{"formula": "Sc6C2Se3S", "sg": "C2/m", "xc": "ML-r²SCAN", "width of hyperbolic range [eV]": 0.203}
{"formula": "VAu2", "sg": "Cmcm", "xc": "ML-r²SCAN", "width of hyperbolic range [eV]": 0.000}
{"formula": "Ga6 La1 Pd1", "sg": "P-4m2, #115", "xc": "ML-r²SCAN", "width of hyperbolic range [eV]": 0.000}
{"formula": "Cd4 Fe5 Mg6 Pt15", "sg": "P4/mmm, #123", "xc": "ML-r²SCAN", "width of hyperbolic range [eV]": 0.000}
{"formula": "Cr8 Sc1 Zr3", "sg": "P3m1, #156", "xc": "ML-r²SCAN", "width of hyperbolic range [eV]": 0.000}
{"formula": "As1 Co2 Ge1 P1", "sg": "I4mm, #107", "xc": "ML-r²SCAN", "width of hyperbolic range [eV]": 0.000}
{"formula": "Cu1 Pd1 Pt1 Sn1", "sg": "I-4m2, #119", "xc": "ML-r²SCAN", "width of hyperbolic range [eV]": 0.000}
{"formula": "Nb2 Pt3 Zn2", "sg": "C2/m, #12", "xc": "ML-r²SCAN", "width of hyperbolic range [eV]": 0.000}
{"formula": "Ag1 Mn1 Zr1", "sg": "P6_3/mmc, #194", "xc": "ML-r²SCAN", "width of hyperbolic range [eV]": 0.000}
{"formula": "Pt1 W1 Zn1", "sg": "Pnma, #62", "xc": "ML-r²SCAN", "width of hyperbolic range [eV]": 0.000}
{"formula": "Al1 Ru3 Zr5", "sg": "P6_3/mcm, #193", "xc": "ML-r²SCAN", "width of hyperbolic range [eV]": 0.000}
{"formula": "Au1 Fe7", "sg": "P4/mmm, #123", "xc": "ML-r²SCAN", "width of hyperbolic range [eV]": 0.000}